Estimates, from a fitted model

Table. ML-estimated zero-frequency dielectric constant.
V0.83Co0.17S2 is 15
Mo3Sr5Mg4O18 is 19
Zn0.06Mg0.94O is 11
Si2F2O is 6.3
ZnSO3 is 8
Sm2Zn0.6Ni0.4O4 is 20
Ga0.02Al0.98Cl3 is 5.2
NaO6TaW is 32
SiAsBr is 7.9
NiCr0.15W0.85O4 is 13
Rb0.92Cs0.08Br is 4.8
VCuO3 is 27
Ta2NdCsO7 (space group #26) is 46
Nb2Ta2Ba5S15 is 37
Co3Lu3La4B4O21 is 16
ZnNiSO is 13